Compound & Symmetry & System & Theory & Percent of lattice heat conduction due to interband phonon tunneling \\
\hline
magnesium fluoride & P2_1/c, No. 14 & 300 K & ML-r2SCAN meta-GGA & 6.0 \\
BiSbSe2 & P-1, No. 2 & 300 K & ML-r2SCAN+rVV10 & 16.3 \\
Ba3Sr4AgAsS6 & P-1, No. 2 & 300 K & ML-r2SCAN+rVV10 & 11.5 \\
Ba5TeSe4 & I4/m & at 300 K & ML-r2SCAN+rVV10 & 3.5 \\
Ag3GaSiO5 & P-1, No. 2 & 300 K & ML-r2SCAN meta-GGA & 31.8 \\
CoGeF6 & P-1 & at 300 K & ML-r2SCAN+U & 5.5 \\
CoAlTeO6 & Cmcm, No. 63 & 300 K & ML-r2SCAN meta-GGA & 1.0 \\
RbNaSe & P-1 & at 300 K & ML-r2SCAN+rVV10 & 11.1 \\
Cs4MgCdPb2 & C2/m & at 300 K & ML-r2SCAN meta-GGA & 15.0 \\
LaSrO3 & R-3c, No. 167 & 300 K & ML-r2SCAN meta-GGA & 13.3 \\
RbBe4(BO3)3 & P2_1/c, No. 14 & 300 K & ML-r2SCAN meta-GGA & 13.3 \\
Sm4O4Te3 & R-3, No. 148 & 300 K & ML-r2SCAN meta-GGA & 5.0 \\